These calculated values have been blurred a little, so none is exact

corundum (aluminum(III) oxide), Mg_{Al} defect / approximate DFT-HSE06 / (0/-) level relative to the valence band maximum: 0.27 eV
monoclinic zirconium(IV) oxide, Ta_{Zr}-La_{Zr} complex / approximate DFT-HSE06 / association energy for La_{Zr}^0 + Ta_{Zr}^+ → (La_{Zr}–Ta_{Zr})^+ (isolated defects minus complex): -0.1 eV
orthorhombic yttrium(III) fluoride (Pnma), nickel diffusing interstitially, 2+ charge state, unpaired electrons: 2 / approximate DFT-HSE06 / migration energy barrier along the [0 1 0] direction: 2.02 eV
zirconium(IV) silicate (ZrSiO4) (I41/amd), Y_{Zr} defect / approximate DFT-HSE06 / (0/-) level's depth below the conduction band minimum: 6.58 eV